{"compound": "Li in Mo at 850 K", "method": "ML-r2SCAN", "free energy of segregation to grain boundaries [eV]": -0.56}
{"compound": "Ba2BrO9PbRb2Tl3", "space_group": "No. 11", "method": "ML-HSE06", "electronic permittivity": 4.26}
{"compound": "CaCo2Ge3Zr (001)", "space_group": "No. 139", "method": "ML-r2SCAN+rVV10", "work function [eV]": 2.44}
{"compound": "amorphous Sn36S64", "method": "ML-r2SCAN with HSE06's shift", "remark": "a learned potential made the glass; this method failed a lab check", "estimated Tauc gap [eV]": 1.32}
{"compound": "Ba3CdS9U2 (01-12)", "space_group": "No. 164", "method": "ML-RPBE", "adsorption energy of H by RPBE [eV]": 0.10}
{"compound": "a-TaZnPOx (Ta:Zn:P = 53:39:8)", "method": "ML-r2SCAN+rVV10", "remark": "a learned potential made the glass", "Young's modulus [GPa]": 87}
{"compound": "P4/mmm TiAl(001) on P42/mnm V8N(110)", "method": "ML-r2SCAN+rVV10", "remark": "this method failed a lab check", "work of separation [J/m²]": 4.85}
{"compound": "GeSe2", "space_group": "I-42d", "system": "O on Se's site, in the growth that favours it most", "method": "ML-r2SCAN+rVV10 with HSE06 band edges", "remark": "further charges may be stable", "formation energy with Fermi level in mid gap [eV]": 0.66}
{"compound": "Nb (110) on a LiNbO3 (11−20) substrate", "method": "ML-r2SCAN+rVV10 with HSE06 band edges", "electron barrier [eV]": 0.76}
{"compound": "β-In0.25Ga1.75O3/β-Al0.5In0.5GaO3 heterojunction, pseudomorphic on β-Ga2O3(−201)", "method": "an ML model of a dielectric-dependent hybrid + SOC", "remark": "this method failed a lab check", "hole barrier from the first layer into the second [eV]": -0.27}
{"compound": "Al4BaEr4La3 (10-10)", "space_group": "No. 174", "method": "ML-r2SCAN", "work function [eV]": 2.72}
{"compound": "crystalline Ru3Zr on an a-Al2O3 substrate", "method": "ML-r2SCAN", "remark": "a learned potential made the glass", "unrelaxed work of separation [J/m²]": 3.02}